- amorphous Si67Mg18Zn15 oxide: ML-r²SCAN+rVV10 (remark: a learned potential made the glass) energy of formation from the elements -2.80 eV per atom
- a-Ta<sub>0.72</sub>Y<sub>0.11</sub>Ti<sub>0.12</sub>Si<sub>0.05</sub>O<sub>2.305</sub>: ML-r²SCAN+rVV10 (remark: a learned potential made the glass) energy of formation from the elements -3.14 eV per atom
- amorphous Sb16Se77Te7: ML-r²SCAN+rVV10 (remark: a learned potential made the glass) energy of formation from the elements 0.00 eV per atom
- Fe<sub>86</sub>Hf<sub>5</sub>Si<sub>9</sub> metallic glass: ML-r²SCAN (remark: a learned potential made the glass) energy of formation from the elements 0.02 eV per atom
- amorphous Hf65N25Sr10 oxide: ML-r²SCAN+rVV10 (remark: a learned potential made the glass) energy of formation from the elements -3.29 eV per atom
- a-Zr<sub>0.53</sub>Si<sub>0.47</sub>O<sub>x</sub>N<sub>y</sub> (N/(N+O) = 0.46): ML-r²SCAN+rVV10 (remark: a learned potential made the glass) energy of formation from the elements -2.38 eV per atom
- W<sub>0.75</sub>Mo<sub>0.25</sub> metallic glass: ML-r²SCAN (remark: a learned potential made the glass) energy of formation from the elements 0.41 eV per atom
- a-Ge<sub>7</sub>In<sub>37</sub>Sb<sub>30</sub>Se<sub>26</sub>: ML-r²SCAN+rVV10 (remark: a learned potential made the glass) energy of formation from the elements -0.20 eV per atom
- a-Hf<sub>0.52</sub>Ta<sub>0.23</sub>Zr<sub>0.22</sub>Pb<sub>0.03</sub>O<sub>2.085</sub>: ML-r²SCAN+rVV10 (remark: a learned potential made the glass) energy of formation from the elements -3.50 eV per atom
- a-Si<sub>0.51</sub>B<sub>0.35</sub>Y<sub>0.14</sub>O<sub>1.755</sub>: ML-r²SCAN+rVV10 (remark: a learned potential made the glass) energy of formation from the elements -2.94 eV per atom
- a-Ag<sub>11</sub>Si<sub>21</sub>Te<sub>68</sub>: ML-r²SCAN+rVV10 (remark: a learned potential made the glass) energy of formation from the elements 0.06 eV per atom
- amorphous B33Al33Si21W13 oxide: ML-r²SCAN+rVV10 (remark: a learned potential made the glass) energy of formation from the elements -2.74 eV per atom
- Al<sub>15</sub>Co<sub>70</sub>Si<sub>15</sub> metallic glass: ML-r²SCAN (remark: a learned potential made the glass) energy of formation from the elements -0.13 eV per atom
- a-Ta<sub>0.62</sub>Te<sub>0.2</sub>Ti<sub>0.18</sub>O<sub>2.31</sub>: ML-r²SCAN+rVV10 (remark: a learned potential made the glass) energy of formation from the elements -2.72 eV per atom
- a-Ca<sub>0.8</sub>Zr<sub>0.2</sub>O<sub>1.2</sub>: ML-r²SCAN+rVV10 (remark: a learned potential made the glass) energy of formation from the elements -3.21 eV per atom
- a-Si<sub>0.92</sub>B<sub>0.08</sub>O<sub>x</sub>N<sub>y</sub> (N/(N+O) = 0.17): ML-r²SCAN+rVV10 (remark: a learned potential made the glass) energy of formation from the elements -2.54 eV per atom